# Estimates from a network trained on simulations for materials that may not exist

With ML-r2SCAN meta-GGA, we obtain for Y4Zn3AgPd4 (P-62m) a resistivity times mean free path of 15 ×10⁻¹⁶ Ω m².